Approximate values from a learned model.

NbTiTa2 [F-43m, No. 216]
functional: ML-r²SCAN
atomisation energy per atom: 6.70 eV per atom

CuTe2O(P4O13)(P2O7) [C2/m]
functional: ML-r²SCAN
electronic band gap at the r2SCAN level without SOC: 1.41 eV

Na2TcBr6 [Fm-3m]
functional: ML-HSE
estimated smallest direct band-gap energy E_g,dir: 2.53 eV

CaYBiS4 [I4/m, No. 87]
functional: ML-r2SCAN+rVV10
estimated smallest direct band-gap energy E_g,dir: 2.09 eV

CuCo4 [I4/m, No. 87]
functional: ML-r²SCAN
ω_p,min: 6.99 eV

FeF3 (iron(III) fluoride) [R-3c, No. 167]
functional: ML-r²SCAN
phonon free energy F_ph(50 K): 54.4 meV/atom

Sr2OBr2 [R-3m, No. 166]
functional: ML-r2SCAN+rVV10 shifted to the HSE06 gap
ideal solar cell efficiency η (thickness L = 0.5 μm, direct absorption): 0.0 %

Pd14GaGe [P4/mmm, No. 123]
functional: ML-r²SCAN
ω_p,min: 3.93 eV

LiInAlSbN4 [Pc, No. 7]
functional: ML-r2SCAN shifted to the HSE06 gap + spin-orbit coupling
ideal solar cell efficiency η (thickness L = 0.5 μm, direct absorption): 12.8 %

GaCr3HfS8 [P-6m2], (11-24) surface, from the bulk band edges
functional: ML-r²SCAN
EA: 4.91 eV

Ca6CuIn2 [P42/mnm, No. 136]
functional: ML-r²SCAN
reflectance at 650 nm: 68.6 %

PdSn2Bi [R3m, No. 160]
functional: ML-r2SCAN+rVV10
B/G ratio: 4.09